Surrogate-model predictions

surrogate HSE06 predicts that the interstitial Mo atom, q = +1 in BAs (zinc-blende) has a migration barrier of 2.74 eV. ML-estimated HSE06 predicts that Pt_i carrying total charge 0 in ZrSiO4 (zircon-type) has a migration barrier of 0.62 eV. ML-predicted r2SCAN gives vacancy-mediated Ta diffusion in TiN (space group Fm-3m) (rock-salt, on N's site, paired with a vacancy of N) a migration energy of 3.82 eV. ML-estimated r2SCAN gives Fe hopping via vacancies in HfO2 (space group Pca21) (polar orthorhombic, on Hf's site, paired with a vacancy of Hf, charge 0) a hopping barrier for long-range diffusion of 2.87 eV. surrogate r2SCAN gives the Cu interstitial in charge state 0 in Ge (space group Fd-3m) (diamond-cubic) a diffusion barrier of 0.13 eV. ML-predicted r2SCAN gives La migration by the interstitial mechanism in CaF2 (space group Fm-3m) (fluorite-type, charge +3) a hopping barrier for long-range diffusion of 3.03 eV. surrogate HSE06 predicts that Cl on P moving with a neighbouring V_P, q = +1 in InP (space group F-43m) (zinc-blende) has a diffusion barrier of 2.25 eV. estimated r2SCAN predicts that vacancy-mediated Sr diffusion in TiSi2 (space group Fddd) (C54, on Ti's site, paired with a vacancy of Ti) has a diffusion barrier of 3.67 eV. ML-predicted r2SCAN gives mobile interstitial N [0] in GaP (space group F-43m) (zinc-blende) a migration enthalpy of 1.37 eV. ML-predicted r2SCAN predicts that W on interstitial sites with charge -1 in Si (diamond-cubic) has a long-range migration barrier of 1.6 eV. ML-predicted r2SCAN gives substitutional Mo on the Ga sublattice diffusing with a Ga vacancy in the 0 charge state in GaN (space group P63mc) (wurtzite) an activation energy for migration of 2.76 eV. estimated r2SCAN predicts that W_Y bound to a nearest-neighbour Y vacancy in charge state -2 in Y2O3 (bixbyite) has an activation energy for migration of 3.27 eV. ML-estimated r2SCAN predicts that interstitially diffusing Br in the +1 charge state in BeO (space group P63mc) (wurtzite) has a migration energy of 1.84 eV. ML-predicted HSE06 predicts that Co_C + V_C complex carrying total charge +2 in 4H-SiC has a hopping barrier for long-range diffusion of 5.08 eV. ML-HSE06 predicts that I_int(-1) in SnO (space group P4/nmm) (tetragonal) has a migration barrier of 0.43 eV. ML-HSE06 predicts that interstitial Sb atoms in the +1 charge state in Si3N4 (space group P63/m) (β-phase) has a migration energy of 0.09 eV.